About these data: all values are estimated by a machine-learned model of the named method and are neither calculated nor measured. Some random noise has been added.

Turning to the Bi_Si substitutional defect at the amorphous Ga0.7La0.3O1.5/Si(001) interface (remark: an idealized interface; a learned potential made the glass), the ML-predicted r2SCAN segregation energy (negative when the best interface site is more stable than a site inside the semiconductor) amounts to -0.4 eV.
Note that the ML-predicted HSE06 total binding energy (neutral cluster relative to all its separate neutral parts, positive if bound) for the vacancy-centred N2SnV cluster in Ge is 3.9 eV.
For the Mo(110)/FeSi-type CoSi(110) boundary decorated with C at a dose of 9.8e14 cm^-2 (remark: this method has passed no lab check, and failed one on pairs that react), ML-predicted r2SCAN+rVV10 gives the relaxed separation work (lower of the values for leaving the impurity on the film or on the substrate) as 2.91 J/m2.
If you need the relaxed separation energy per unit area for an overlayer of Sb(0001) on C40-type TaSi2(10-11) with 5.4 atoms/nm² of Si at the buried interface (remark: this method has passed no lab check, and failed one on pairs that react), ML-predicted r2SCAN+rVV10 gives 0.7 J/m².
When the Nb_i defect at an interface site in the amorphous Sc0.8Y0.2O1.5/Si(001) stack (remark: an idealized interface; a learned potential made the glass) is treated with ML-predicted r2SCAN, the interfacial segregation energy (energy at the preferred interface site, taking the semiconductor interior as zero) is -0.1 eV.
The pair binding energy (neutral charge states, negative if unbound) for a complex of the Hf_i defect and a single S atom replacing As at nearest-neighbour separation in zinc-blende BAs, according to ML-predicted HSE06, is 1.0 eV.
For the dopant-decorated vacancy ZnS3V in Ge (Fd-3m) (remark: all defects neutral), we find the ML-predicted HSE06 total vacancy-dopant binding energy to be 7.5 eV.
